Approximate values: calculated results with some random noise added.

The table lists the approximate r2SCAN E_mig for 3D diffusion for diffusion of the Zr_Ti-Vac_Ti complex in TiN (Fm-3m, rock-salt) as 4.27 eV.
Checked the approximate HSE06 metastable (3+/2+) thermodynamic transition level below the conduction band edge for N on O's site next to Si on Hf's site in HfSiO4 (I41/amd) and got about 5.19 eV.
Evaluating the CBO (MoSeS − MoSe2) for the 2D heterostructure molybdenum sulfide selenide/molybdenum diselenide with approximate r²SCAN+rVV10 with HSE06 band edges gives about -0.98 eV.
With the approximate r²SCAN+rVV10 with HSE06 band edges functional, the φBp for Cmcm ZrSi2(001) on P-3m1 ZrS2(0001) (remark: this method failed a lab check: a barrier's change between two metals on one substrate) works out to 1.0 eV.
The table lists the approximate r2SCAN formation energy of a vacancy for Ti migration by the vacancy mechanism in Rh (Fm-3m, fcc, on Rh's site, paired with a vacancy of Rh) as about 1.62 eV.
The table lists the approximate r2SCAN dopant energy on the Si lattice site in the third Si atomic layer from the interface, relative to the primary interface site for Mg in place of Ge or Si at the interface of Ge on Si(001) (1.69×10¹⁴ per cm²) as 0.87 eV.
Property: W_sep; system: TiN(001) on Ni2B(101) (CuAl2 structure); approximate r²SCAN+rVV10 value: about 2.56 J m-2.
